amorphous Te–Ti–O (19.3 at.% Te, 14 at.% Ti and 66.7 at.% O) was studied in ML-r2SCAN+rVV10 (remark: a learned potential made the glass), where its density equals 4.92 g/cm^3.
An Al-for-Ge substitution in Ag₂CdGeTe₂Se₂ [C2] was studied in ML-r2SCAN+rVV10 with HSE06 band edges (remark: further charges may be stable), where its ε(0/-1) − Ev equals 0.03 eV.